KSb in P2₁/c, no. 14, Be on the Sb site (Be_{Sb}) | ML-r2SCAN+rVV10 with HSE06 band edges (remark: further charges may be stable) | ε(+/0) − E_v: 0.28 eV
AgInSSe in Cc, no. 9, Ba on the Ag site (Ba_{Ag}) | ML-HSE06 (remark: further charges may be stable) | ε(+/0) − E_v: 1.22 eV